Surrogate-model predictions for known or invented materials (not first-principles results)

ML-r2SCAN+rVV10 run on Ni3SnAs8 (R-3) finished: predicted E_gap = 0.00 eV
ML-DFT (r2SCAN) run on CoFeSi (Pnma), (101) facet finished: E_surf = 2.02 J/m2
ML-r2SCAN+rVV10 run on 89SnO2-6WO3-5ZnO glass (mol%) (remark: a learned potential made the glass) finished: gravimetric density = 6.55 g/cc
an ML model of a learned potential run on 90.7SiO2-9.3La2O3 glass (mol%) finished: specific mass = 2.89 g/cc
ML-hybrid DFT (HSE06) run on In6TeO12 (C2/m) finished: predicted E_gap = 2.64 eV
ML-r2SCAN+rVV10 run on orthorhombic Y3GaO6(110)/monoclinic TaTe2(20-1) junction (remark: this method failed a lab check) finished: ideal work of separation (W_sep) = 0.41 J/m2
ML-DFT (r2SCAN) run on VIn4Sn3Pt12 (Cm) finished: direction-averaged coefficient of linear thermal expansion (CLTE) at room temperature = 10.4 ppm/K
ML-DFT (r2SCAN) run on RbLi6NbO6 (R-3m), (0001) facet finished: E_surf = 0.57 J/m2